Approximate values from a learned model (not simulated directly):

| crystal | space group | method | transverse sound speed [km/s] |
|---|---|---|---|
| Mn<sub>4</sub>AmSr<sub>3</sub>O<sub>10</sub> | P4/mmm | ML-r2SCAN+U | 3.5 |
| Mg<sub>12</sub>Sn<sub>2</sub>As<sub>7</sub> | P-3 | ML-r2SCAN | 2.7 |
| Ti<sub>3</sub>RhNb<sub>2</sub> | Cmmm | ML-r2SCAN | 2.6 |
| Fe<sub>2</sub>IrK | Amm2 | ML-r2SCAN | 1.8 |
| AgPt<sub>2</sub>Sr<sub>2</sub> | Immm | ML-r2SCAN | 1.8 |
| Sc6Mg5Sn | Cmmm | ML-r2SCAN | 3.2 |
| Sc<sub>2</sub>NCl<sub>3</sub> | Ibam | ML-r2SCAN | 2.6 |
| Fe<sub>5</sub>Li<sub>2</sub>K<sub>3</sub>Se<sub>6</sub>S<sub>4</sub> | C2/c | ML-r2SCAN+rVV10 | 1.8 |
| Hf2Ti4Fe6Si2Ru | P4/mmm | ML-r2SCAN | 3.8 |
| Mo<sub>3</sub>Mn<sub>3</sub>Ge<sub>2</sub> | R32 | ML-r2SCAN | 3.2 |
| BiCr<sub>3</sub>Zn<sub>4</sub>Sr<sub>2</sub> | P-4m2 | ML-r2SCAN | 2.1 |
| KW4N5 | P4/mmm | ML-r2SCAN | 3.2 |
| CoGa<sub>2</sub>BiO<sub>8</sub> | P1 | ML-r2SCAN | 3.3 |
| GaZn<sub>3</sub>AgSe<sub>5</sub> | Pmmm | ML-r2SCAN | 2.1 |
| PmSnAl<sub>2</sub> | P6<sub>3</sub>/mmc | ML-r2SCAN | 2.7 |
| Mn<sub>3</sub>SbN | P-4m2 | ML-r2SCAN | 2.5 |